Approximate values from a learned model:

Crystal	Symmetry	System	Theory	Remark	Result
Al4MnMgS8	R3m	-	ML-DFT (r2SCAN)	-	hole effective mass mh* 3.1 m₀
non-crystalline Ge0.38Te0.2Se0.42	-	-	ML-r²SCAN+rVV10	a learned potential made the glass	ΔE_form -0.1 eV/atom
Ga2PoS4	I4/m	T/K = 300	ML-DFT (r2SCAN)	-	κL (isotopically pure) 6 W/m·K
TiMgNd2O6	P21/c	temperature: 300	ML-r²SCAN+rVV10	-	average LTC at 300 K excluding isotope scattering, from r2SCAN Boltzmann transport calculations 6 W/m·K
TaSrCsS4	P21/m	-	ML-r²SCAN+rVV10	-	electron effective mass m* 1.4 m₀
GaCsSb4	Pnma	Cs monovacancy	ML-hybrid DFT (HSE06)	further charges may be stable	E(+1/0) - E_VBM 0.0 eV
P-4m2 AlGaAs2(100) [zincblende (110)] on I-43m Ca4Al6O13(100)	-	-	ML-r²SCAN+rVV10 with HSE06 band edges	-	valence band lineup (AlGaAs2 measured from Ca4Al6O13) 2.5 eV
InSbS	P1	substitutional F impurity at the S site	ML-r²SCAN+rVV10 with HSE06 band edges	further charges may be stable	E(+1/0) - E_VBM 1.0 eV
SrS2 (001) [I4/mcm] deposited on NaCl (100) [Fm-3m]	-	-	ML-r²SCAN+rVV10	this method failed a lab check	ideal work of separation 0.2 J/m^2
Bi2Sr3BaO	I4mm	-	ML-r²SCAN+rVV10	-	hole effective mass mh* 0.31 m₀
ordered Cs0.5Rb0.5SnAs	P3m1	-	ML-r²SCAN+rVV10	-	bulk modulus 30 GPa
ordered Mg0.125Cd0.875O	P3m1	substitutional S impurity at the O site, under the most favorable growth conditions for the defect	ML-r²SCAN with HSE06 band edges	further charges may be stable	formation energy for EF in the middle of the band gap 0.4 eV
KAg2SbCl6	Pm-3m	-	ML-r²SCAN+rVV10	-	electron effective mass m* 0.5 m₀
VRb3Se3O	R3m	-	ML-r²SCAN and r²SCAN+rVV10	-	static dielectric constant κ 6.4
W (111)/1L SnS	-	-	ML-r²SCAN+rVV10	-	rigid work of separation 4.1 J/m^2
Ga4MnTe2Se7	P1	-	ML-r²SCAN+rVV10 and PBEsol	-	static dielectric constant κ 13
Mo(V) alloy at 450 K	-	-	ML-DFT (r2SCAN)	-	free energy change per solute atom on segregation from the bulk to grain boundaries 0.0 eV
ScFeLi2O4	I-4m2	-	ML-DFT (r2SCAN)	-	average linear thermal expansivity at T = 300 K 16 10⁻⁶/K
TaAs (001) [I41md] on CaSnO3 (001) [Pnma]	-	-	ML-r²SCAN+rVV10 with HSE06 band edges	this method failed a lab check	n-SBH 0.2 eV
Cs3BAs2	C2/c	(11-1) surface plane, from the bulk band edges	ML-r²SCAN+rVV10	-	ionization potential (IP) 2.8 eV
amorphous Si63B26Al11 oxide	-	-	ML-r²SCAN+rVV10	a learned potential made the glass	mass density (ρ) 2.2 g/cm^3
LaHf4Fe4Ge8	Amm2	(013) surface	ML-RPBE	-	RPBE adsorption energy of N -1.0 eV
BeZnSi2N4	I-4	interstitial B atom, under the most favorable growth conditions for the defect	ML-r²SCAN with HSE06 band edges	further charges may be stable	formation energy for EF in the middle of the band gap 5.3 eV
Mn23La6	Fm-3m	-	ML-DFT (r2SCAN)	-	plasma frequency 1.5 eV
Nb7AcSe8Cl22	P2/c	-	ML-r²SCAN and r²SCAN+rVV10	-	static dielectric constant κ 7
P213 CoSi(100) on F-43m ZnSe(100)	-	-	ML-r²SCAN+rVV10 with HSE06 band edges	this method failed a lab check	n-SBH 1.2 eV
VNi2 on InGaP2(001)	-	-	ML-DFT (r2SCAN)	-	γ_int 0.2 J/m^2
K0.5Na0.5TaO3/BaSn0.25Ti0.75O3 on Ba0.5Ca0.5TiO3(001)	-	-	an ML model of a dielectric-dependent hybrid + SOC	this method failed a lab check	conduction band lineup (BaSn0.25Ti0.75O3 measured from K0.5Na0.5TaO3) -0.2 eV
Ag3AsO4	P-43m	-	ML-DFT (r2SCAN)	-	bulk modulus 81 GPa
Ba3Au4Nb4	I-43m	-	ML-DFT (r2SCAN)	-	plasma frequency 2.0 eV
P-3m1 MgBr2(0001) on P21/c Bi2O3(010)	-	-	ML-r²SCAN+rVV10 with HSE06 band edges	-	valence band lineup (MgBr2 measured from Bi2O3) -2.3 eV
Ge/Si0.46875Ge0.46875Sn0.0625 (substrate: GaAs(001))	-	-	ML-HSE06 + SOC	this method failed a lab check	conduction band lineup (Si0.46875Ge0.46875Sn0.0625 measured from Ge) -0.1 eV